Machine-learning estimates, not calculations

Task: estimate the estimated HSE06 result for the Be_Ge-Be_Ge pair in SiGe, ordered as zinc blende (the real alloy is random).
Answer: binding energy (positive if they attract) (Be_Ge(-2) + Be_Ge(-2) → Be_Ge–Be_Ge(-4)) -1.23 eV